# ML estimates for real and hypothetical materials

Task: estimate the ML-r2SCAN result for trigonal TiNiBi₈ in P-31c.
Answer: interband ε2 at 2 eV 29.1

Task: estimate the ML-r2SCAN result for orthorhombic MoPd₂Al₈ in Immm.
Answer: interband ε2 at 2 eV 19.7

Q: What does ML-r2SCAN give for orthorhombic Nb₃V₂Zn₁₅ in Cmc2₁?
A: The interband ε2 at 2 eV is 22.9.

Task: estimate the ML-r2SCAN result for tetragonal BaEuH₅ in I4₁md.
Answer: interband ε2 at 2 eV 0.83

Task: estimate the ML-r2SCAN result for orthorhombic ZrInSn₂ in Pmna.
Answer: interband ε2 at 2 eV 29.0

Task: estimate the ML-r2SCAN result for monoclinic Y₂CuTe₄ in P2₁/m.
Answer: interband ε2 at 2 eV 6.05

Q: What does ML-r2SCAN give for CaTiPt2Al in I-4m2?
A: The interband ε2 at 2 eV is 16.5.

Q: What does ML-r2SCAN give for orthorhombic VMg₂ in Fmmm?
A: The interband ε2 at 2 eV is 26.4.

Q: What does ML-r2SCAN give for monoclinic ScNi₃PtGa in P2/m?
A: The interband ε2 at 2 eV is 20.1.

Q: What does ML-r2SCAN give for tetragonal Ta₄Ru₅Al in P4/mmm?
A: The interband ε2 at 2 eV is 20.1.

Q: What does ML-r2SCAN give for orthorhombic Ti₈C₂N₅ in Immm?
A: The interband ε2 at 2 eV is 12.3.

Q: What does ML-r²SCAN+rVV10 give for monoclinic La₄GeMgSe₂ in P2/m?
A: The interband ε2 at 2 eV is 8.6.